| compound | space group | functional | interband ε2 (5 eV) |
|---|---|---|---|
| orthorhombic TaMo2Ga4 | Immm, No. 71 | ML-r²SCAN | 13 |
| monoclinic Hf2TaPd8 | C2/m, No. 12 | ML-r²SCAN | 11 |
| Ta2IrSi | P21/m | ML-r²SCAN | 12 |
| tetragonal Ce2Cu2InO4S2 | I4/mmm, No. 139 | ML-r²SCAN+rVV10 | 5.7 |
| monoclinic Ta2Al2CuSn2S10 | C2/m, No. 12 | ML-r²SCAN+rVV10 | 10 |
| TiCrReAl | F-43m | ML-r²SCAN | 10 |
| rhombohedral Ba3Mg12Al2In8Ga12 | R3m, No. 160 | ML-r²SCAN | 2.8 |
| Hf2Mg2Al3Si4Pt5 | P21/m | ML-r²SCAN | 10 |
| VRhAu6 | Imm2 | ML-r²SCAN | 6.3 |
| monoclinic ordered Zr2Se2.5S0.5 | C2/m, No. 12 | ML-r²SCAN | 7.3 |
| monoclinic Mg22Al11In2Ni3Rh | C2/m, No. 12 | ML-r²SCAN | 2.6 |
| orthorhombic Ba5Sr2Ca4Ge7Se4 | Pbam, No. 55 | ML-r²SCAN | 6.5 |
| rhombohedral RbPt2Bi2 | R-3m, No. 166 | ML-r²SCAN | 6.0 |
| hexagonal CaPd3Zn2 | P6/mmm, No. 191 | ML-r²SCAN | 4.5 |
| orthorhombic YIrLa3 | Imma, No. 74 | ML-r²SCAN | 6.2 |
| orthorhombic LaAl2Ag6Ir3Pt10 | Cmmm, No. 65 | ML-r²SCAN | 6.1 |